1. Na2BeGe2O6 (Fdd2), (100) surface: ML-r²SCAN surface energy per unit area 0.93 J m-2